| Crystal | Functional | Remark | Result |
|---|---|---|---|
| SiO$_{2}$-La$_{2}$O$_{3}$-TiO$_{2}$ glass (24.2 mol% La$_{2}$O$_{3}$ and 8.7 mol% TiO$_{2}$, balance SiO$_{2}$) | ML-HSE06 | a learned potential made the glass | estimated E$_{g}$ including tail states 5.12 eV |
| Ge$_{38}$S$_{48}$Sb$_{14}$ glass | ML-HSE06 | a learned potential made the glass | estimated bandgap energy with band tails omitted 1.90 eV |
| amorphous Sb12Ga19S69 | ML-r2SCAN+D3 | a learned potential made the glass | estimated bandgap energy with band tails omitted 1.53 eV |
| amorphous Ge7Si16Te77 | ML-HSE06 | a learned potential made the glass | estimated bandgap energy with band tails omitted 1.44 eV |
| Si$_{0.76}$Al$_{0.24}$O$_{x}$N$_{y}$ glass (N/(N+O) = 0.14) | ML-r2SCAN | a learned potential made the glass | estimated E$_{g}$ including tail states 4.12 eV |
| Ga$_{2}$O$_{3}$-Al$_{2}$O$_{3}$-Ta$_{2}$O$_{5}$ glass (28 mol% Al$_{2}$O$_{3}$ and 27 mol% Ta$_{2}$O$_{5}$, balance Ga$_{2}$O$_{3}$) | ML-HSE06 | a learned potential made the glass | estimated E$_{g}$ including tail states 4.84 eV |
| Si$_{0.56}$Hf$_{0.32}$La$_{0.12}$O$_{x}$N$_{y}$ glass (N/(N+O) = 0.11) | ML-HSE06 | a learned potential made the glass | estimated E$_{g}$ including tail states 4.79 eV |
| Y$_{2}$O$_{3}$-Ta$_{2}$O$_{5}$ glass (40 mol% Ta$_{2}$O$_{5}$, balance Y$_{2}$O$_{3}$) | ML-r2SCAN | a learned potential made the glass | estimated E$_{g}$ including tail states 3.99 eV |
| As$_{17}$Ge$_{5}$S$_{78}$ glass | ML-r2SCAN+D3 | a learned potential made the glass | estimated bandgap energy with band tails omitted 2.27 eV |
| Sc$_{2}$O$_{3}$/Ta$_{2}$O$_{5}$-doped GeO$_{2}$ glass (9.3 mol% Sc$_{2}$O$_{3}$ and 7 mol% Ta$_{2}$O$_{5}$) | ML-r2SCAN | a learned potential made the glass | estimated E$_{g}$ including tail states 3.74 eV |
| Ge$_{0.1}$S$_{0.9}$ glass | ML-HSE06 | a learned potential made the glass | estimated bandgap energy with band tails omitted 3.26 eV |
| amorphous Sb45Se55 | ML-r2SCAN+D3 | a learned potential made the glass | estimated bandgap energy with band tails omitted 1.34 eV |